Surrogate-model predictions for real and hypothetical materials (not calculations)

* TaSbO4 (No. 7): ML-DFT (r2SCAN) distance to the next valence band 0.437 eV
* C2H2CoBrF3Te (P-1): ML-r²SCAN+rVV10 distance to the next valence band 0.029 eV
* Er3NSe3 (C2/c): ML-DFT (r2SCAN) distance to the next valence band 0.077 eV
* Ti2RuIr2Ge2 (titanium ruthenium iridium germanide) (No. 122): ML-DFT (r2SCAN) distance to the next valence band 0.012 eV